Approximate values: calculated results with some random noise added.

If you need the band offset VBM(semiconductor) − VBM(insulator) for amorphous Mg0.7La0.3O1.15 on 4H-SiC (remark: a learned potential made the glass), approximate r2SCAN with hybrid band edges gives 2.5 eV.
For a system consisting of vacancy-assisted diffusion of substitutional platinum on rhodium sites in rhodium, the approximate r2SCAN Arrhenius activation energy for diffusion is about 3.78 eV.
With the approximate r2SCAN functional, the dopant–vacancy binding energy (positive for a bound pair) for vacancy-assisted diffusion of substitutional niobium on silver sites in silver works out to 0.1 eV.
Applied to Mg on Hf's site next to Ti on Hf's site in HfO2 (Pca21) (remark: Mg_Hf–Ti_Hf(-4) may not be converged), approximate HSE06 gives the (4-/3-) thermodynamic transition level below the conduction band edge as 0.50 eV.
Within the approximate r2SCAN approximation, the pair binding energy (Hf_Si (q = -2) + P_Si (q = -3) -> (Hf_Si-P_Si) (q = -5), isolated defects minus complex) for a defect pair of a hafnium-on-silicon substitution and a phosphorus-on-silicon substitution in beta-silicon nitride (remark: some electrons of Hf_Si–P_Si(-5) may be the host's own; Hf_Si–P_Si(-5) may not be converged; some electrons of Hf_Si(-2) may be the host's own; some electrons of P_Si(-3) may be the host's own) takes the value 0.48 eV.
The table lists the approximate r2SCAN dopant energy at the interface relative to that in bulk Si0.5Ge0.5 for thallium substituted for germanium or silicon at the interface of Si0.5Ge0.5 grown on Si(001) (0.84 x 10^14 cm^-2) (remark: the alloy is an ordered stand-in) as 0.09 eV.
Next is vacancy-assisted diffusion of substitutional vanadium on nickel sites in orthorhombic nickel monosilicide (remark: The search reached its limit of time before it had tried every likely hop, so a lower path is likelier than usual), where approximate r2SCAN puts the barrier to migration in the [0 1 0] direction at about 2.0 eV.
In the case of a Σ3(111) grain boundary in Cu with O at interstitial site 2, the segregation energy per defect from approximate LDA (VASP, on a learned potential's structure, grain ang: 16, mesh ang: 48, relaxed ang: 10) is about -0.3 eV.
Modelling a substitutional Ge impurity (Ga or In site) at the In0.25Ga0.75As/GaAs(001) interface (1.56 x 10^14 cm^-2) with approximate HSE06, one finds that the dopant energy at the interface relative to that in bulk GaAs is -0.13 eV.
Our approximate r2SCAN+rVV10 with HSE06 band edges estimate of the band offset VBM(film) − VBM(substrate) for R-3c lanthanum aluminate (01-12) grown on Cmce Ta3I7(001) is -0.5 eV.
The approximate HSE06 functional places the pair binding energy (neutral defects, isolated defects minus complex) for a defect pair of a hafnium-on-zirconium substitution and hydrogen at an interstitial site in m-zirconia at about -0.07 eV.
Note on the interface of Al0.3125Ga0.6875As0.625Sb0.375 with gallium arsenide on GaAs(001): band offset VBM(first layer) − VBM(second layer) with approximate HSE06+SOC is 0.5 eV.
The approximate HSE06 result for the (2-/0) thermodynamic transition level below the conduction band edge of Si on As's site next to interstitial H in cubic BAs (F-43m) is about -0.04 eV.
[approximate HSE06+SOC] The band offset CBM(second layer) − CBM(first layer) for the interface of ZnSSe (Se fraction 0.75) with Zn0.375Mg0.625S0.1875Se0.8125 on MgS(001) is 0.03 eV.
We consider substitutional S on Ge site 3, coordinated by 1 Ti, 1 Ge and 2 Si, in atomic layer 3 of the Si0.5Ge0.5/amorphous Ti0.62(Si,Ge)0.38 interface (sample 3), for which the approximate HSE06+SOC bulk-to-site segregation energy is about -2.27 eV.
For reference, the approximate HSE06 segregation energy relative to bulk silicon for Br as an interstitial at the interface of Ge on Si(110) (1.59×10¹⁴ per cm²) (remark: another sort of site lies lower) is about -0.3 eV.
For Ga on Si's site next to interstitial H in zinc-blende SiGe (F-43m, an ordered alloy), the approximate HSE06 pair binding energy (neutral defects, isolated defects minus complex) is about 1.21 eV.
Result for the interface of InAlP (In fraction 0.25) with InAlP (In fraction 0.375) on GaP0.75Sb0.25(001), approximate HSE06+SOC level, band offset CBM(second layer) − CBM(first layer): 0.11 eV.
